Estimated by a model fitted to DFT

Compound; Method; Work of separation [J/m²]
film of face-centered cubic Au(111) on tetragonal Ta2Si(211); ML-estimated r²SCAN+rVV10; 3.23